Read every value below as a machine-learned estimate of what the stated method would give, not as a calculation or measurement. Some random noise has been added.

Based on ML-predicted r²SCAN+rVV10, the work of separation after relaxation for the interface between In(101) and N-terminated TaN(0001) (tungsten carbide structure) containing hydrogen impurities at 1.0e15 cm⁻² (remark: this method has passed no lab check, and failed one on pairs that react) is estimated at 0.3 J/m2.
As for Mo(110) on ZrO$_2$(210) (polar orthorhombic hafnia structure) with chlorine impurities at 7.8e14 cm⁻² where the two meet (remark: not checked against measurements), the relaxed separation work (lower of the values for leaving the impurity on the film or on the substrate) with ML-predicted r2SCAN comes out at 0.23 J/m2.
At the ML-predicted HSE06 level, the interstitial detachment energy (cost of moving the added interstitial far from the cluster, all species neutral) for one zinc atom in an interstitial position attached to the vacancy-dopant cluster In3V in elemental silicon is 2.3 eV.
The ML-predicted r²SCAN+rVV10 data give the relaxed interfacial work of separation for Ni(111) on ZnTiO$_3$(0001) (ilmenite structure) with an amount of fluorine equivalent to 0.62 ML trapped beneath the film (remark: this method failed a lab check: a work of adhesion's change between two substrates) as 0.8 J/m2.
